# Learned estimates of DFT results for materials that may not exist (not simulated directly)

With ML-r2SCAN+rVV10 with HSE06 band edges, we obtain for CoAl(110) on a fluorite-structured PbF₂(111) substrate an Ec − EF at the interface of 2.2 eV.